A La-on-Ca substitution in MgCa₄Si₂N₆ [Fddd] (under the most favorable growth conditions for the defect) was studied in ML-r²SCAN with HSE06 band edges (remark: further charges may be stable), where its formation energy with Fermi level in mid gap equals 0.04 eV. ZnSrP [Pnma] was studied in ML-r²SCAN, where its formation energy equals -0.85 eV per atom. Within ML-r²SCAN, Lu deposited on CdSe(000-1) is found to have an interface energy of -2.81 J/m². The (110) surface of CuAgSe [Pmn21] was studied in ML-r²SCAN+rVV10, where its work function equals 4.89 eV. a-Nb₁₃.₂Mg₁₀Ta₄.₈W₄.₂O₆₇.₇ was studied in ML-r²SCAN+rVV10 (remark: a learned potential made the glass), where its density equals 5.17 g/cm³. Within ML-r²SCAN, the (510) surface of La2Ti3O9 [C2/c] is found to have a surface energy of 1.09 J/m². Within ML-r²SCAN, the (01-18) surface of Ta2Ru4CuSn [R-3m] is found to have a work function of 4.61 eV. Within ML-r²SCAN, MoMgCaBaO₆ [R3] is found to have a mean linear thermal expansion at 300 K of 11.4 ppm/K. Sn(110)/CuPN₂(110) was studied in ML-r²SCAN+rVV10 (remark: this method failed a lab check), where its work of separation equals 1.39 J/m². A Zn antisite on the Ir site in ZnIr₂Se₄ [Fd-3m] was studied in ML-DD-RSH-CAM (remark: further charges may be stable), where its transition level above valence band (0/-1) equals 0.37 eV. Within ML-r²SCAN+rVV10, GaSb(110)/BaMg₂As₂(10-11) (remark: this method failed a lab check) is found to have a work of separation of 0.42 J/m². YbMgAl5Co6 [F-43m] was studied in ML-r²SCAN, where its bulk modulus equals 123 GPa. the AgNbO₃–KTaO₃ heterointerface, coherently strained to (001)-oriented BaSnO₃ was studied in an ML model of a dielectric-dependent hybrid + spin-orbit coupling (remark: this method failed a lab check), where its electron barrier from the first layer into the second equals 0.65 eV. Within ML-r²SCAN, Tl₂Ca₂Sr₂Po₅ [P-4m2] is found to have a shear modulus of 13.6 GPa. the V₆MgHf₂P₂O₂₀ (100) surface [P2₁/c] was studied in ML-r²SCAN+U, where its ionization energy equals 5.04 eV. Within ML-r²SCAN+rVV10, a-Sn₁₇.₈Zn₁₅.₈Ga₅.₉O₆₀.₄ (remark: a learned potential made the glass) is found to have a density of 6.14 g/cm³. the Hg₀.₀₆₂₅Cd₀.₉₃₇₅S₀.₇₅Te₀.₂₅–GaSb heterointerface, coherently strained to (001)-oriented InAs was studied in ML-HSE06 + spin-orbit coupling (remark: this method failed a lab check), where its electron barrier from the first layer into the second equals 0.60 eV. A N-on-O substitution in TaInSr₂O₆ [C2/m] was studied in ML-r²SCAN with HSE06 band edges (remark: further charges may be stable), where its transition level above valence band (0/-1) equals 1.99 eV. Ir₃Cu₂Fe₃ [P4/mmm] was studied in ML-r²SCAN, where its shear modulus equals 96 GPa. A neutral Zn-site vacancy in BeZnCdSe₃ [C222₁] (Zn-rich) was studied in ML-r²SCAN+rVV10, where its formation energy equals 3.72 eV. Within ML-HSE, the Ga₃MgGeN₅ (110) surface [Cmc2₁] (from the bulk band edges) is found to have an ionization energy of 6.16 eV. ScSr₂NaF₈ [I-4m2] was studied in ML-HSE, where its predicted band gap equals 8.91 eV. the InGaAs (In fraction 0.1875)–GaAs heterointerface, coherently strained to (001)-oriented InAs was studied in ML-HSE06 + spin-orbit coupling (remark: this method failed a lab check), where its electron barrier from the first layer into the second equals 0.11 eV. Within ML-r²SCAN+rVV10, the (100) surface of InBrF2 [I41/amd] is found to have an ionization energy of 7.88 eV.